Surrogate-model predictions

compound  theory  remark  result
tetragonal TaO2(100) on a palmierite-type Sr3V2O8(0001) substrate  estimated r²SCAN+rVV10  this method failed a lab check: work of separation  work of separation (WoS) 0.72 J/m^2
C15 YNi2(111) on a tetragonal MoSi2(110) substrate  estimated r²SCAN+rVV10  -  work of separation (WoS) 3.31 J/m^2
cubic TiC(100) on a hexagonal Sr(10-10) substrate  estimated r²SCAN+rVV10  -  work of separation (WoS) 1.51 J/m^2
orthorhombic IrSi(011) on a hexagonal AuSn(10-10) substrate  estimated r²SCAN+rVV10  -  work of separation (WoS) 2.13 J/m^2
fcc Al(111) on a hexagonal NiAs(10-10) substrate  estimated r²SCAN+rVV10  -  work of separation (WoS) 1.64 J/m^2
F-43m Li2AgSb(100) on Pmn21 Ag3PS4(100)  estimated r²SCAN+rVV10  -  work of separation (WoS) 1.1 J/m^2
α-Pt2Si(100) on a HfO2(010) (Pbca) substrate  estimated r²SCAN+rVV10  this method failed a lab check: work of separation  work of separation (WoS) 1.25 J/m^2
bcc Ta(110) on an orthorhombic Y3Ge5(001) substrate  estimated r²SCAN+rVV10  -  work of separation (WoS) 3.3 J/m^2
I4/mmm VNi3(001) on F-43m CuBr(100)  estimated r²SCAN+rVV10  this method failed a lab check: work of separation  work of separation (WoS) 2.08 J/m^2
antiperovskite Ti3AlN(110) on a tetragonal HgCdTe2(100) [zincblende (110)] substrate  estimated r²SCAN+rVV10  this method failed a lab check: work of separation  work of separation (WoS) 2.37 J/m^2
tetragonal Ta2Si(101) on an enargite-type Cu3PSe4(010) substrate  estimated r²SCAN+rVV10  this method failed a lab check: work of separation  work of separation (WoS) 2.66 J/m^2
Cmcm ZrSi2(021) on Fm-3m CoO(100)  estimated r²SCAN+rVV10  this method failed a lab check: work of separation  work of separation (WoS) 1.31 J/m^2
Zn(0001) on V2O5(001) (shcherbinaite structure)  estimated r²SCAN+rVV10  this method failed a lab check: a work of adhesion's change between two substrates  interfacial cleavage energy 0.66 J/m^2
R3m NiS(11-20) on I4/mcm CuAl2(101)  estimated r²SCAN+rVV10  -  work of separation (WoS) 1.96 J/m^2
Fm-3m Ir(100) on P4/nmm CuMnAs(001)  estimated r²SCAN+rVV10  -  work of separation (WoS) 5.36 J/m^2
delafossite PtCoO2(0001) on a MAX-phase Ti2AlN(0001) substrate  estimated r²SCAN+rVV10  -  work of separation (WoS) 7.86 J/m^2
Ti(0001) on a rutile-structured SiO2(100) substrate  estimated r²SCAN+rVV10  this method failed a lab check: a work of adhesion's change between two substrates  interfacial cleavage energy 2.23 J/m^2
P63/mmc Be(10-10) on F-43m SiC(100)  estimated r²SCAN+rVV10  this method failed a lab check: work of separation  work of separation (WoS) 4.36 J/m^2
cubic CsAu(100) on a cubic Si(100) substrate  estimated r²SCAN+rVV10  -  work of separation (WoS) 1.51 J/m^2
Pb(111) on a Si-terminated Mo3Si(110) substrate  estimated r²SCAN+rVV10  this method has passed no lab check, and failed one on pairs that react  interfacial cleavage energy 1.28 J/m^2
tetragonal Sn(101) on a Heusler Co2FeGa(111) substrate  estimated r²SCAN+rVV10  -  work of separation (WoS) 3.2 J/m^2
cubic BeSe(100) on a cubic SrO(100) substrate  estimated r²SCAN+rVV10  -  work of separation (WoS) 1.73 J/m^2
fcc Pt(110) on a monoclinic SrAl4O7(110) substrate  estimated r²SCAN+rVV10  this method failed a lab check: work of separation  work of separation (WoS) 1.9 J/m^2
P-3m1 Ag2F(01-11) on P21/c PrCuS2(001)  estimated r²SCAN+rVV10  this method failed a lab check: work of separation  work of separation (WoS) 1.18 J/m^2
fluorite-type PtIn2(111) on a monoclinic Zn2V2O7(110) substrate  estimated r²SCAN+rVV10  this method failed a lab check: work of separation  work of separation (WoS) 0.75 J/m^2
Pm-3m SrHg(110) on Fm-3m K2O(111)  estimated r²SCAN+rVV10  this method failed a lab check: work of separation  work of separation (WoS) 0.56 J/m^2
orthorhombic YGe(001) on a rhombohedral TlBiS2(0001) substrate  estimated r²SCAN+rVV10  this method failed a lab check: work of separation  work of separation (WoS) 0.69 J/m^2
cubic La(100) on a rock-salt KI(100) substrate  estimated r²SCAN+rVV10  this method failed a lab check: work of separation  work of separation (WoS) 0.36 J/m^2
Zn(0001) on a B2O3(01−11) substrate  estimated r²SCAN+rVV10  this method failed a lab check: a work of adhesion's change between two substrates  interfacial cleavage energy 0.25 J/m^2
Fm-3m Pd(111) on Pnna BiNbO4(010)  estimated r²SCAN+rVV10  this method failed a lab check: work of separation  work of separation (WoS) 0.96 J/m^2
tetragonal Ta5Si3(110) on a hexagonal Nd(0001) substrate  estimated r²SCAN+rVV10  -  work of separation (WoS) 3.12 J/m^2
C15 NdPt2(110) on a cubic HfRu(110) substrate  estimated r²SCAN+rVV10  -  work of separation (WoS) 3.65 J/m^2